Predictions of a model fitted to DFT (not simulated directly):

Formula  Functional  Remark  Work of separation [J/m²]
Os(0001)/LiF(001)  ML-r²SCAN+rVV10  this method failed a lab check  0.39
Ni(001) on CaTiO3(100) (orthorhombic perovskite structure)  ML-r²SCAN+rVV10  this method failed a lab check  1.55
Pd(111)/TiB(101)  ML-r²SCAN+rVV10  this method failed a lab check  4.46
La(111)/TaN-terminated Ta2N(10−11)  ML-r²SCAN+rVV10  this method failed a lab check  2.67
Sc(0001)/TaC(110)  ML-r²SCAN+rVV10  this method failed a lab check  5.02
Ni(111)/NbC(001)  ML-r²SCAN+rVV10  this method failed a lab check  3.26
Au(001)/Ti-terminated Ti2SnC(0001)  ML-r²SCAN+rVV10  this method failed a lab check  4.49
Hf(0001)/MoB(110)  ML-r²SCAN+rVV10  this method failed a lab check  4.53
Pd(111)/CaTiO3(001)  ML-r²SCAN+rVV10  this method failed a lab check  1.13
Cu(001) on Si3N4(0001) (β-silicon nitride structure)  ML-r²SCAN+rVV10  this method failed a lab check  1.80
Ag(111) on SrO-ended SrTiO3(001) (cubic perovskite structure)  ML-r²SCAN+rVV10  this method failed a lab check  0.67
CuAu(101)/YAlO3(100)  ML-r²SCAN+rVV10  this method failed a lab check  1.09
Ca(111)/Si-terminated Mo5Si3(110)  ML-r²SCAN+rVV10  this method failed a lab check  2.17
Co(0001)/MoN-terminated MoN(11−20)  ML-r²SCAN+rVV10  this method failed a lab check  3.61
Pb(001)/Sn-terminated Zr2SnC(0001)  ML-r²SCAN+rVV10  this method failed a lab check  1.20
Zn(0001)/Zr-terminated SrZrO3(010)  ML-r²SCAN+rVV10  this method failed a lab check  0.78
Mo(110)/Si2N2O(010)  ML-r²SCAN+rVV10  this method failed a lab check  2.87
CoAl(110) on Pd2Si(10−11) (Fe2P structure)  ML-r²SCAN+rVV10  this method failed a lab check  2.97
Nb(110) on Mo2C(101) (ζ-Fe2N structure)  ML-r²SCAN+rVV10  this method failed a lab check  4.69
CuZn(110) on LiCl(110) (rock salt structure)  ML-r²SCAN+rVV10  this method failed a lab check  0.42
Zr(0001)/SnO2(101)  ML-r²SCAN+rVV10  this method failed a lab check  5.32
Rh(111)/YVO4(110)  ML-r²SCAN+rVV10  this method failed a lab check  1.06
Ni(111)/Li2O(111)  ML-r²SCAN+rVV10  this method failed a lab check  0.73
Sc(0001)/corundum-type Ga2O3(0001)  ML-r²SCAN+rVV10  this method failed a lab check  3.35
Ir(001)/LaInO3(010)  ML-r²SCAN+rVV10  this method failed a lab check  2.54
W(110)/SrO-terminated SrTiO3(001)  ML-r²SCAN+rVV10  this method failed a lab check  1.15
Ta(110)/BaWO4(001)  ML-r²SCAN+rVV10  this method failed a lab check  1.56
In(101)/YVO4(110)  ML-r²SCAN+rVV10  this method failed a lab check  0.42
Ni(111) on TaB(111) (CrB structure)  ML-r²SCAN+rVV10  this method failed a lab check  4.83
AgMg(110) on Li3PO4(110) (lithiophosphate structure)  ML-r²SCAN+rVV10  this method failed a lab check  0.46
TiAl(101)/zinc blende-type BN(110)  ML-r²SCAN+rVV10  this method failed a lab check  2.28
Nb(110) on MoN(0001) (δ-MoN structure)  ML-r²SCAN+rVV10  this method failed a lab check  5.33